Compound	Space group	Theory	Debye-averaged speed of sound [km s⁻¹]
monoclinic Ba2S2SiTe2	P21/m, #11	ML-r2SCAN+rVV10	2.13